However they are worded, all statements below give machine-learned estimates of the named method's results, not calculations or measurements. Some random noise has been added.

Property: best-site segregation energy; system: an extra C atom between lattice sites at the interface of Sn on Si (110) (remark: an idealized interface); ML-r2SCAN value: about -1.7 eV.
According to ML-r2SCAN, the impurity-modified work of separation for a film of Ni (001) on rutile-type TiO2 (110) with 11.8 atoms/nm² of Al at the interface (remark: not checked against measurements) equals 2.0 J/m².
ML-HSE06 | Cl on Te's site next to interstitial Pt in zinc-blende CdTe (F-43m) | binding energy E_b for neutral pair from neutral constituents (energy released on pairing) | 0.3 eV
According to ML-r2SCAN, the relaxed work of separation (cost per unit area of detaching the film, with the impurity on the more favourable face) for the interface between Co (0001) and Ta-ended tungsten carbide-type TaN (10-11) containing 5.1e14 atoms/cm² of N (remark: not checked against measurements) equals about 3.4 J/m².
Entry for Pb (001) on WSi2 (110) with 11.3 atoms/nm² of N where the two meet (remark: not checked against measurements): ML-r2SCAN interfacial work of separation (both surfaces relaxed, impurity retained by the one that binds it more strongly) = 0.3 J/m².
The short answer is that the ML-r2SCAN energy of segregation (dopant at the optimal interface site minus dopant in the semiconductor) for substitutional Al in the interfacial region of Zr/Ge (111) (remark: an idealized interface) is about -0.3 eV.
The binding energy (positive if they attract) (between neutral defects) that ML-HSE06 assigns to Cr on Si's site next to interstitial Ru in zinc-blende SiGe (F-43m, an ordered alloy) is about 2.32 eV.
Estimated complex binding energy for neutral defects (isolated defects minus complex) for S on Ge's site next to Zr on Ge's site in zinc-blende SiGe (F-43m, an ordered alloy) (ML-HSE06): 0.8 eV.
For a system consisting of Co at an interstitial site attached to a dopant-vacancy complex of composition B3V in α-Ge, the ML-HSE06 attachment energy (one extra neutral interstitial joining a neutral cluster, positive if bound) is 3.30 eV.
Note that the ML-r2SCAN+rVV10 relaxed work of separation for Cu (001) deposited over 9.0 C atoms per square nanometre on Sb2O3 (100) (remark: this method failed a lab check: a work of adhesion's change between two substrates) is about 0.45 J/m².
The entry for Sb on O's site next to interstitial Na in rutile SnO2 (P42/mnm) records the ML-HSE06 association energy for neutral pair from neutral constituents (positive if bound) as 0.4 eV.
For reference, the ML-HSE06 complex binding energy (energy released on pairing) for neutral pair from neutral constituents for sodium on the germanium site adjacent to vanadium in an interstitial position in zinc blende Si₀.₅Ge₀.₅ (chemically ordered alloy) is 3.2 eV.
Using ML-r2SCAN, we find that the segregation energy (dopant energy at the best interface site minus that inside the semiconductor) for a single Co interstitial in the interfacial region of NiSi/SiGe (110) (remark: an idealized interface) is -2.1 eV.
Within the ML-HSE06 approximation, the binding energy (positive if they attract) (between neutral defects) for the complex formed by vanadium at the germanium position and iron in an interstitial position in zinc-blende SiGe (ordered arrangement of the alloy atoms) takes the value 1.5 eV.
For the binding energy (neutral defects, positive = bound) for the vacancy–selenium complex (V$_{\mathrm{N}}$–Se$_{\mathrm{N}}$) in wurtzite gallium(III) nitride, the ML-HSE06 value is 1.4 eV.
